Estimated by a model fitted to DFT

Zr3Al3C5(0001) (P63/mmc)/NbPd3(112) (I4/mmm) by ML-predicted r2SCAN+rVV10 -> work per unit area to separate the interface into two free surfaces 3.71 J/m^2
Pm-3m Ni3Si(110) on P4/mbm RbAlF4(001) by ML-predicted r2SCAN+rVV10 (remark: this method failed a lab check: work of separation) -> work per unit area to separate the interface into two free surfaces 0.24 J/m^2